In place of calculations or measurements, all entries below give a machine-learned model's estimate of what the named method would yield. Some random noise has been added.

We report the ML-estimated HSE06 hybrid DFT binding energy of the complex (positive means attraction) for neutral pair from neutral constituents for the P_O–B_i center in rhombohedral perovskite AlLaO3 as about 5.24 eV.
In this work, the binding energy Eb for neutral defects (energy cost of separating the pair) for the complex formed by a substitutional chlorine impurity at the arsenic site and a zinc interstitial (Cl_As–Zn_i) in zinc-blende AlAs (F-43m, no. 216) at the ML-estimated HSE06 hybrid DFT level is 0.4 eV.
Going by ML-estimated HSE06 hybrid DFT, the E$_{b}$ for neutral defects (positive if bound) for an aluminum interstitial neighboring the zinc self-interstitial (Al$_\text{i}$–Zn$_\text{i}$) in zinc-blende ZnS (F$\bar{4}$3m) should be 1.3 eV.
[ML-estimated HSE06 hybrid DFT] The binding energy of the complex for neutral pair from neutral constituents (energy cost of separating the pair) for a vacancy of Ti next to interstitial Hf in rutile TiO2 (P42/mnm) is 9.37 eV.
Note that the ML-estimated HSE06 hybrid DFT Eb (energy released on pairing) for neutral defects for the lithium–carbon complex (Li(La)–C(i)) in hexagonal lanthana (P-3m1) is 2.5 eV.
Property: binding energy (positive if they attract) (between neutral defects); system: a chlorine–palladium defect pair (Clᵢ–Pd_W) in 2H-WSe₂ (P6₃/mmc); ML-estimated HSE06 hybrid DFT value: 1.3 eV.
The value we adopt for the ML-estimated HSE06 hybrid DFT E_bind (> 0 is attractive) for neutral pair from neutral constituents of a nearest-neighbor Sn_Zr–V_Zr pair in monoclinic zirconia (P2_1/c) is -0.80 eV.
Method: ML-estimated HSE06 hybrid DFT; property: complex binding energy (> 0 is attractive) for neutral pair from neutral constituents; structure: a Ni–Ni defect pair (Niᵢ–Ni_C) in diamond (C); value: about 5.1 eV.
For the complex formed by a missing La atom and Ni at the Al position (VLa–NiAl) in rhombohedral LaAlO3, we find the ML-estimated HSE06 hybrid DFT binding energy of the complex (> 0 is attractive) for neutral pair from neutral constituents to be about 0.4 eV.
Checked the ML-estimated HSE06 hybrid DFT association energy (energy cost of separating the pair) for neutral defects for Ni on Zr's site next to interstitial Ta in monoclinic ZrO2 (P21/c) and got about 8.0 eV.
Property: binding energy of the complex (neutral pair from neutral constituents, energy released on pairing); system: the complex formed by an Y dopant on a Si site and a W dopant on a N site in disilicon dinitride oxide (Si₂N₂O) (Cmc2₁, #36); ML-estimated HSE06 hybrid DFT value: 2.4 eV.
This section concerns a Sb dopant on an O site adjacent to interstitial Li in A-lanthanum sesquioxide, whose binding energy (positive if they attract) (between neutral defects) in ML-estimated HSE06 hybrid DFT is about 3.3 eV.
For an O(i)-Vac(Cu) pair in cuprite (Cu2O), the pair binding energy for neutral pair from neutral constituents (positive = bound) expected from ML-estimated HSE06 hybrid DFT is 0.3 eV.
The ML-estimated HSE06 hybrid DFT number for the binding energy (neutral pair from neutral constituents, positive = bound) of a vacancy of Ti next to Ga on Sr's site in tetragonal SrTiO3 (I4/mcm) is 5.6 eV.
Result for Fe on Sr's site next to Zr on Ti's site in tetragonal SrTiO3 (I4/mcm), ML-estimated HSE06 hybrid DFT level, E$_{bind}$ (neutral pair from neutral constituents, > 0 is attractive): 1.0 eV.
Within ML-estimated HSE06 hybrid DFT, the E_b (neutral pair from neutral constituents, energy released on pairing) for the B_La-Cl_i complex in hexagonal lanthanum(III) oxide (#164) comes to 1.1 eV.
In ML-estimated HSE06 hybrid DFT, the pair binding energy for neutral pair from neutral constituents (> 0 is attractive) associated with a nearest-neighbor V_O–F_O pair in rutile germanium dioxide is about -0.6 eV.
Note that the ML-estimated HSE06 hybrid DFT E_b for neutral pair from neutral constituents (positive if bound) for interstitial Hf next to interstitial Li in zinc-blende ZnSe (F-43m) is 0.60 eV.
